Rough figures, taken from calculations and perturbed at random.

Density functional theory with approximate r2SCAN (Ansatz, unrelaxed, spin orbit: False) puts the impurity segregation energy from the bulk for B_Si at the a-Hf0.50Si0.50/Si contact (sample 4, plane 1, site 2, neighbours: 1 Hf, 3 Si) at about -0.51 eV.
Note that the approximate r2SCAN+rVV10 with HSE06 band edges valence band lineup (BiITe measured from HfSe3) for the 2D heterostructure HfSe3/BiITe (remark: this method failed a lab check: barrier for holes) is -0.31 eV.
The (2−/4−) transition level above the valence band for the (V_Si + Ge_Si) complex in β-silicon nitride (remark: Ge_Si–v_Si(-4) may not be converged; Ge_Si–v_Si can rearrange into a lower defect), according to approximate PBE0, is 3.85 eV.
The approximate HSE06 prediction for the impurity transfer energy from bulk In0.5Ga0.5P to bulk In0.5Al0.5P of Sn_Al, Sn_Ga or Sn_In at the In0.5Al0.5P/In0.5Ga0.5P(001) interface (1.55×10¹⁴ per cm²) is -0.1 eV.
Note that the approximate r2SCAN with HSE06 band edges electron injection barrier for ScP deposited on α-Ga2O3 (0001) (remark: this method failed its lab check) is 0.33 eV.
The approximate HSE06 number for the (1+/1−) transition level above the valence band of the (N_O + Ca_Y) complex in bixbyite yttrium oxide is 1.7 eV.
For reference, the approximate HSE06 E(solute at interface) − E(solute in bulk GaN) for F_i at the Al0.25Ga0.75N/GaN(0001) heterointerface (2.85×10¹⁴ per cm²) is -0.2 eV.
For a system consisting of the CdTe/CdxMg1−xTe (x = 0.875) interface, strained to CdTe (001), the approximate HSE06 + SOC conduction band lineup (Cd0.875Mg0.125Te measured from CdTe) is -0.1 eV.
When the (N_O + Al_Si) complex in tetragonal ZrSiO4 (zirconium silicate) (I41/amd, no. 141) is treated with approximate r²SCAN, the Eb for Al_Si (q = -1) + N_O (q = 0) -> (Al_Si-N_O) (q = -1) (> 0 is attractive) is about -0.25 eV.
Our approximate dielectric-dependent hybrid + SOC estimate of the conduction band lineup (SrZrO3 measured from KTaO3) for the KTaO3/SrZrO3 interface, strained to PrScO3 (001) (remark: this method failed a lab check: barrier for electrons) is 1.91 eV.
The approximate r²SCAN result for the grain boundary segregation free energy of Sn-doped W at 550 K is about -1.24 eV.
